Estimated by a model fitted to DFT

crystal & functional & remark & work of separation W_sep [J/m²] \\
\hline
hexagonal Sr(10-10) on a cubic MgPd(110) substrate & surrogate r²SCAN+rVV10 & - & 1.47 \\
K(110) on LiF(001) (rock salt structure) & surrogate r²SCAN+rVV10 & this method failed a lab check: a work of adhesion's change between two substrates & 0.23 \\
monoclinic TaSb2(20-1) on a hexagonal LaCu2(0001) substrate & surrogate r²SCAN+rVV10 & - & 2.09 \\
cubic V3Sb(100) on a tetragonal K2PdCl4(001) substrate & surrogate r²SCAN+rVV10 & this method failed a lab check: work of separation & 1.72 \\
hexagonal WC(10-10) on a trigonal BaMg2Sb2(0001) substrate & surrogate r²SCAN+rVV10 & this method failed a lab check: work of separation & 1.37 \\
P6/mmm YB2(11-20) on P63/mmc Re(0001) & surrogate r²SCAN+rVV10 & - & 3.68 \\
Ti(0001) on LiYF4(101) (scheelite structure) & surrogate r²SCAN+rVV10 & this method failed a lab check: a work of adhesion's change between two substrates & 1.01 \\
Pm-3n V3Ge(111) on P-3m1 NiTe2(0001) & surrogate r²SCAN+rVV10 & - & 2.95 \\
rhombohedral NaHF2(11-20) on a cubic Cu3TaS4(110) substrate & surrogate r²SCAN+rVV10 & - & 0.5 \\
fcc Rh(110) on an orthorhombic perovskite SrRuO3(100) substrate & surrogate r²SCAN+rVV10 & - & 2.59 \\
C2/m Nb6C5(11-1) on Cmce Ga(111) & surrogate r²SCAN+rVV10 & - & 2.87 \\
L12 Ni3Si(110) on a CsCl-type SmRh(111) substrate & surrogate r²SCAN+rVV10 & - & 3.71 \\